- Fe4La7Ta in Cm: ML-DFT-r2SCAN Debye temperature 149 K